Surrogate-model predictions

compound; symmetry; case; functional; result
monoclinic HfO2; -; single Hf vacancy and Al occupying one Hf site side by side; ML-estimated HSE06; binding energy (attraction positive) for Al_Hf(-1) + v_Hf(0) → Al_Hf–v_Hf(-1) 0.77 eV
4H-SiC; P63mc; As_Si-Au_C complex; ML-estimated HSE06; binding energy (positive if they attract) (between neutral defects) 2.93 eV
corundum (Al2O3); -; Sr_Al-K_i complex; ML-predicted HSE06; charge-neutral pair binding energy 7.61 eV
wurtzite AlN; P63mc; Y-on-Al substitution immediately neighbouring a single C interstitial; surrogate HSE06; energy lowering upon pairing, Y_Al(0) + C_i(-2) → Y_Al–C_i(-2) 0.82 eV